{"compound": "CaTiO3 (001)/TiN (001) interface", "method": "ML-r2SCAN+rVV10 with HSE06 band edges", "electron barrier [eV]": 0.1}
{"compound": "Ge11H12O2S2", "space_group": "P21", "method": "ML-r2SCAN+rVV10", "electron effective mass [electron masses]": 1.4}